Surrogate-model predictions

{"formula": "zinc blende GaAs", "sg": "No. 216", "case": "Mo–O defect pair (MoGa–OAs)", "xc": "surrogate DFT-HSE06", "remark": "shallow levels aren't counted", "transition level ε(+1/0) measured from the VBM [eV]": 0.67}
{"formula": "alpha-Al2O3", "case": "P–N defect pair (P_Al–N_i)", "xc": "estimated DFT-HSE06", "remark": "shallow levels aren't counted", "transition level ε(-3/-5) measured from the VBM [eV]": 7.88}
{"formula": "orthorhombic hafnium oxide HfO2", "sg": "No. 29", "case": "N–Cu defect pair (N_O–Cu_i)", "xc": "ML-predicted DFT-HSE06", "remark": "shallow levels aren't counted", "transition level ε(-4/-5) measured from the VBM [eV]": 6.08}
{"formula": "4H-SiC", "sg": "No. 186", "case": "Sb–C defect pair (Sb_Si–C_i)", "xc": "estimated DFT-HSE06", "remark": "shallow levels aren't counted", "transition level ε(0/-1) measured from the VBM [eV]": 2.18}
{"formula": "BN", "sg": "F-43m", "case": "Cu on B's site next to interstitial C", "xc": "ML-predicted DFT-HSE06", "remark": "shallow levels aren't counted", "transition level ε(-2/-3) measured from the VBM [eV]": 5.71}
{"formula": "rhombohedral perovskite LaAlO3", "case": "Ca–Lu defect pair (CaLa–LuLa)", "xc": "ML-predicted DFT-HSE06", "remark": "shallow levels aren't counted", "transition level ε(+1/0) measured from the VBM [eV]": 0.33}
{"formula": "monoclinic ZrO2", "case": "P–Sc defect pair (PO–ScZr)", "xc": "surrogate DFT-HSE06", "remark": "shallow levels aren't counted", "transition level ε(+1/-2) measured from the VBM [eV]": 2.83}
{"formula": "cubic ZnS", "case": "P–Li defect pair (P_S–Li_i)", "xc": "ML-estimated DFT-HSE06", "remark": "shallow levels aren't counted", "transition level ε(+2/+1) measured from the VBM [eV]": 0.13}
{"formula": "monoclinic indium gallium zinc oxide InGaZnO4", "sg": "No. 10", "case": "B–Li defect pair (BIn–LiGa), an ordered alloy", "xc": "ML-estimated DFT-HSE06", "remark": "shallow levels aren't counted", "transition level ε(+1/0) measured from the VBM [eV]": 0.53}
{"formula": "diamond cubic Si", "case": "F–Mn defect pair (F_i–Mn_i)", "xc": "ML-predicted DFT-HSE06", "remark": "shallow levels aren't counted", "transition level ε(+1/0) measured from the VBM [eV]": 0.61}
{"formula": "wurtzite GaN", "sg": "P63mc", "case": "interstitial Cl next to interstitial Li", "xc": "ML-predicted DFT-HSE06", "remark": "shallow levels aren't counted", "transition level ε(+1/0) measured from the VBM [eV]": 2.06}
{"formula": "quartz (SiO2)", "sg": "No. 154", "case": "B–Sr defect pair (BSi–SrSi)", "xc": "ML-predicted DFT-HSE06", "remark": "shallow levels aren't counted", "transition level ε(0/-1) measured from the VBM [eV]": 2.49}
{"formula": "wurtzite ZnO", "sg": "P63mc", "case": "Y on Zn's site next to interstitial N", "xc": "ML-predicted DFT-HSE06", "remark": "shallow levels aren't counted", "transition level ε(+2/+1) measured from the VBM [eV]": 0.36}
{"formula": "hexagonal La2O3", "sg": "No. 164", "case": "Al–Nb defect pair (AlLa–NbLa)", "xc": "estimated DFT-HSE06", "remark": "shallow levels aren't counted", "transition level ε(-1/-2) measured from the VBM [eV]": 4.95}
{"formula": "zinc blende SiGe", "case": "Ga–S defect pair (GaSi–SGe), an ordered alloy", "xc": "ML-predicted DFT-HSE06", "remark": "shallow levels aren't counted", "transition level ε(0/-1) measured from the VBM [eV]": 1.05}
{"formula": "zircon-type HfSiO4", "case": "Si–Cl defect pair (Si_Hf–Cl_i)", "xc": "ML-estimated DFT-HSE06", "remark": "shallow levels aren't counted", "transition level ε(+2/+1) measured from the VBM [eV]": 0.67}